Estimated by a model fitted to DFT

| Compound | Symmetry | Case | Functional | Result |
|---|---|---|---|---|
| monoclinic hafnium dioxide | P2₁/c, monoclinic | indium replacing hafnium next to a vanadium interstitial defect | ML-HSE06 | binding energy of the complex (In_Hf[1-] + vanadiumᵢ[0] -> (In_Hf–vanadiumᵢ)[1-], positive if bound) 0.29 eV |
| sinoite (Si2N2O) | - | Li_Si-O_N pair | surrogate HSE06 | binding energy of the complex formed via Li_Si(-1) + O_N(+1) → Li_Si–O_N(0) 2.54 eV |